crystal & symmetry & functional & result \\
\hline
Ti3Ir3Ge2 & P4/mmm & ML-PBEsol & elastic shear modulus 88 GPa \\
monolayer BiOCl on Zn(10-10) & - & ML-r2SCAN+rVV10 & Wad (unrelaxed) 0.27 J/m2 \\